ML estimates for possibly hypothetical materials (not first-principles results):

According to ML-r2SCAN+rVV10, Ca6P3N (R-3) (at 300 K) has a median mean free path of heat carriers of 48 nm.
According to ML-r2SCAN+rVV10, nickel platinum oxide (Ni₂PtO₆) (C2/m) (at 300 K) has a median mean free path of heat carriers of 155 nm.
According to ML-r2SCAN, Zr₇Ge₉Mo₇PbO₄₈ (P1) (at 300 K) has a median mean free path of heat carriers of 21.1 nm.
According to ML-r2SCAN+rVV10, Li₂GeTe₃ (P1̄) (at 300 K) has a median mean free path of heat carriers of 20.8 nm.
At the ML-r2SCAN level, Ti₄Ca₂O₉F₂ (C2/m) (at 300 K) shows a median mean free path of heat carriers of 9.6 nm.
At the ML-r2SCAN level, V₃HfInCs₂O₁₂ (P2₁3) (at 300 K) shows a median mean free path of heat carriers of 5.8 nm.
At the ML-r2SCAN level, SrAs₂O₄ (P2₁/c) (at 300 K) shows a median mean free path of heat carriers of 25.4 nm.
At the ML-r2SCAN+U level, AlOF (Imma) (at 300 K) shows a median mean free path of heat carriers of 21.2 nm.
At the ML-r2SCAN level, Ba2Ga2O5 (Ima2) (at 300 K) shows a median mean free path of heat carriers of 23.7 nm.
According to ML-r2SCAN, strontium zinc oxide (Sr₃Zn₂O₅) (C2) (at 300 K) has a median mean free path of heat carriers of 21.1 nm.
At the ML-r2SCAN+U level, AlSeO₄F (P1̄) (at 300 K) shows a median mean free path of heat carriers of 22.6 nm.
According to ML-r2SCAN, Ca₁₀H₂₀Pt₃N₂ (P1̄) (at 300 K) has a median mean free path of heat carriers of 22.4 nm.
At the ML-r2SCAN+rVV10 level, HgPb₂S₂Cl₂ (C2/m) (at 300 K) shows a median mean free path of heat carriers of 9.5 nm.
At the ML-r2SCAN+U level, CaNiP₂O₆ (R3̄) (at 300 K) shows a median mean free path of heat carriers of 21.3 nm.
At the ML-r2SCAN level, GdSeO₃F (Pnma) (at 300 K) shows a median mean free path of heat carriers of 14.5 nm.
At the ML-r2SCAN level, rubidium sodium titanium sulfide (RbNaTiS₃) (C2/c) (at 300 K) shows a median mean free path of heat carriers of 5.5 nm.
At the ML-r2SCAN level, Al₂CaSiO₆ (C2) (at 300 K) shows a median mean free path of heat carriers of 40 nm.
According to ML-r2SCAN, magnesium cadmium sulfide (Mg₁₀Cd₃S₁₃) (P1) (at 300 K) has a median mean free path of heat carriers of 150 nm.
According to ML-r2SCAN, Cu₃La₂Na₅Si₅H₅O₂₀ (P2₁2₁2₁) (at 300 K) has a median mean free path of heat carriers of 13.6 nm.
At the ML-r2SCAN level, CdB2C2 (Pnnm) (at 300 K) shows a median mean free path of heat carriers of 30.0 nm.
According to ML-r2SCAN, Cr₄AgGeS₈ (Pm) (at 300 K) has a median mean free path of heat carriers of 37 nm.
At the ML-r2SCAN level, lanthanum yttrium oxide (LaYO₃) (Ibca) (at 300 K) shows a median mean free path of heat carriers of 83 nm.
At the ML-r2SCAN level, Rb5Pr4Si4O16F (I-4) (at 300 K) shows a median mean free path of heat carriers of 30.4 nm.
At the ML-r2SCAN+U level, PbHgMn₂Ba₂F₁₈ (P1̄) (at 300 K) shows a median mean free path of heat carriers of 7.7 nm.
According to ML-r2SCAN+U, BaFe₂As₂O₈ (P1) (at 300 K) has a median mean free path of heat carriers of 13.2 nm.
At the ML-r2SCAN+rVV10 level, bismuth indium sulfide (Bi₃InS₆) (R3m) (at 300 K) shows a median mean free path of heat carriers of 16.6 nm.
At the ML-r2SCAN level, Mg₇Ca₂₂GeO₃₁ (P2₁/m) (at 300 K) shows a median mean free path of heat carriers of 38 nm.
According to ML-r2SCAN, thallium gallium oxide (TlGaO₂) (Ima2) (at 300 K) has a median mean free path of heat carriers of 3.12 nm.
At the ML-r2SCAN+rVV10 level, francium barium vanadium sulfide (FrBaVS₄) (Pnma) (at 300 K) shows a median mean free path of heat carriers of 10.0 nm.
According to ML-r2SCAN+rVV10, CoPSe₃S (Pbcm) (at 300 K) has a median mean free path of heat carriers of 31.2 nm.
At the ML-r2SCAN level, NaMgSiO₄H (P2₁2₁2₁) (at 300 K) shows a median mean free path of heat carriers of 14.0 nm.
At the ML-r2SCAN+U level, Cu₃Fe₂CrSc₂O₁₀ (P2₁/m) (at 300 K) shows a median mean free path of heat carriers of 101 nm.